Surrogate-model predictions

Formula, Case, Theory, Remark, Ε(+1/0) above the valence band maximum [eV]
monoclinic HfO2, Ni on Hf's site next to Ti on Hf's site, estimated HSE06, shallow levels aren't counted, 0.58